Compound	Theory	Electron density-of-states effective mass [m_0]
B1 potassium fluoride	ML-DFT-r2SCAN	0.55